Estimates for ideal, clean interfaces

We ran ML-estimated r2SCAN+rVV10 on hexagonal ZrB₂(112̄0) on top of trigonal CaZn₂As₂(0001) (remark: this method failed a lab check: work of separation) and found that its separation work is 2.2 J m-2.

We ran ML-estimated r2SCAN+rVV10 on R32 Ni3Se2(10-11) on P42/mnm MgSb2O6(100) (remark: this method failed a lab check: work of separation) and found that its separation work is 0.67 J m-2.

When cubic CoAl(110) on top of trigonal ZrSe₂(0001) is calculated with ML-estimated r2SCAN+rVV10 (remark: this method failed a lab check: work of separation), the separation work is 0.89 J m-2.

We ran ML-estimated r2SCAN+rVV10 on cubic C(110) on top of rhombohedral BaNiF₆(101̄0) and found that its separation work is 0.9 J m-2.

When hexagonal BaAgP(0001) on top of cubic BaF₂(111) is calculated with ML-estimated r2SCAN+rVV10, the separation work is 0.46 J m-2.

We ran ML-estimated r2SCAN+rVV10 on I41md TaAs(001) on I4/mcm Nb5Si3(110) and found that its separation work is 5.3 J m-2.

We ran ML-estimated r2SCAN+rVV10 on cubic ZrRh₃(100) on top of orthorhombic Ca₂Sn(001) (remark: this method failed a lab check: work of separation) and found that its separation work is 2.65 J m-2.

When C15 YPt₂(111) on top of hexagonal SrPd₅(112̄1) is calculated with ML-estimated r2SCAN+rVV10, the separation work is 3.19 J m-2.

We ran ML-estimated r2SCAN+rVV10 on cubic HfRu(100) on top of tetragonal InGaP₂(100) [zincblende (110)] (remark: this method failed a lab check: work of separation) and found that its separation work is 3.62 J m-2.

We ran ML-estimated r2SCAN+rVV10 on hexagonal AuSn(101̄0) on top of tetragonal Nb₃Si₂(100) and found that its separation work is 2.55 J m-2.

We ran ML-estimated r2SCAN+rVV10 on P-6m2 WC(11-20) on P3221 SiO2(10-11) (remark: this method failed a lab check: work of separation) and found that its separation work is 2.69 J m-2.

When tetragonal CdZnTe₂(100) [zincblende (110)] on top of orthorhombic GeSe(100) is calculated with ML-estimated r2SCAN+rVV10, the separation work is 0.28 J m-2.

When Pm-3m Ti3AlN(110) on I41md TaP(001) is calculated with ML-estimated r2SCAN+rVV10, the separation work is 4.96 J m-2.

We ran ML-estimated r2SCAN+rVV10 on R-3m Ba2NF(10-14) on Cmc21 Cs2S3(010) and found that its separation work is 0.46 J m-2.

We ran ML-estimated r2SCAN+rVV10 on fcc Rh(100) on top of tetragonal TiSb₂(112) and found that its separation work is 3.66 J m-2.

We ran ML-estimated r2SCAN+rVV10 on P-3m1 SrMg2Sb2(0001) on Pnnm FeP2(101) and found that its separation work is 1.26 J m-2.

We ran ML-estimated r2SCAN+rVV10 on hexagonal WN(101̄0) on top of cubic V₃Si(110) and found that its separation work is 3.83 J m-2.

When Ir(111) on SnO2(100) (rutile structure) is calculated with ML-estimated r2SCAN+rVV10 (remark: this method failed a lab check: a work of adhesion's change between two substrates), the ideal work of separation (W_sep) is 1.58 J m-2.

When Fm-3m Ir(111) on R-3 ZnPdF6(01-12) is calculated with ML-estimated r2SCAN+rVV10 (remark: this method failed a lab check: work of separation), the separation work is 1.28 J m-2.

When cubic Mo₃Ga(110) on top of orthorhombic Fe₃Al₂Si₄(010) is calculated with ML-estimated r2SCAN+rVV10, the separation work is 4.73 J m-2.

We ran ML-estimated r2SCAN+rVV10 on Fd-3m HfMo2(100) on Pm-3m Fe4N(100) and found that its separation work is 4.98 J m-2.

When CsCl-type PrCd(110) on top of tetragonal CuInS₂(103) is calculated with ML-estimated r2SCAN+rVV10 (remark: this method failed a lab check: work of separation), the separation work is 2.15 J m-2.

When Ga(010) on a B-terminated aluminium diboride-type AlB₂(0001) substrate is calculated with ML-estimated r2SCAN+rVV10 (remark: this method has passed no lab check, and failed one on pairs that react), the ideal work of separation (W_sep) is 2.05 J m-2.

We ran ML-estimated r2SCAN+rVV10 on α-AlAsO₄(011̄2) on top of rhombohedral AlF₃(101̄4) and found that its separation work is 1.29 J m-2.

When fcc Al(100) on top of palmierite-type Sr₃V₂O₈(0001) is calculated with ML-estimated r2SCAN+rVV10 (remark: this method failed a lab check: work of separation), the separation work is 0.64 J m-2.

We ran ML-estimated r2SCAN+rVV10 on I41md NbP(001) on P6/mmm LaZn5(10-10) and found that its separation work is 3.3 J m-2.

We ran ML-estimated r2SCAN+rVV10 on α-MoB(001) on top of antifluorite Be₂C(111) (remark: this method failed a lab check: work of separation) and found that its separation work is 1.54 J m-2.

When Be(0001) on a MnP-type NiGe(011) substrate is calculated with ML-estimated r2SCAN+rVV10 (remark: this method has passed no lab check, and failed one on pairs that react), the ideal work of separation (W_sep) is 2.03 J m-2.

When fluorite-type PtIn₂(111) on top of AlB2-type ThNi₂(0001) is calculated with ML-estimated r2SCAN+rVV10, the separation work is 2.56 J m-2.

When Ir(111) on a valentinite-type Sb₂O₃(100) substrate is calculated with ML-estimated r2SCAN+rVV10 (remark: this method failed a lab check: a work of adhesion's change between two substrates), the ideal work of separation (W_sep) is 0.77 J m-2.

When tetragonal NbPd₃(101) on top of orthorhombic AuSn₄(010) is calculated with ML-estimated r2SCAN+rVV10, the separation work is 2.83 J m-2.

When cubic PdCu₃(111) on top of rhombohedral Sb₂Te₃(0001) is calculated with ML-estimated r2SCAN+rVV10 (remark: this method failed a lab check: work of separation), the separation work is 1.16 J m-2.